Estimates, from a fitted model

For each compound: ML-estimated elastic constant c11 [GPa]; ML-estimated volume per atom [Å³ per atom]; ML-estimated thermal conductivity k [W m⁻¹ K⁻¹]
I₆S, 12.5 41 0.78
AsInSe₄, 33.5 28 1.22
AsNbTi, 255 16.4 13.7
Cl₃Ge₇, 60 24 2.28
SiW3, 547 14.7 35.0
Al₀.₉₄₀₅Ga₀.₀₀₉₅O, 243 11.8 13.1
CeO₈W₂, 130 15.3 2.49
Cd₃Ga₆SSe₁₂Sr, 60 26 1.16
Al₁₂CeOs₄, 238 15.9 6.0
Y0.5Al0.5N, 233 13.0 7.3
Mg2.4Zn1.6SeO3, 158 13.9 4.31
TmY, 79 31 12.2
YLuO3, 273 14.0 4.68
AlRbS₂, 46.8 27 1.66
Cs2LiHoF6, 61 17.6 1.07
Br₆CdCl₂KRb₅, 29.6 36 0.54